Estimated by a model fitted to DFT

* Ag(110) covered by HfSi2(010): estimated r2SCAN+rVV10 interfacial work of separation 2.12 J/m²
* Pm-3m TmAu(110) on Fm-3m PbF2(111): estimated r2SCAN+rVV10 (remark: this method failed a lab check: work of separation) interfacial work of separation 1.61 J/m²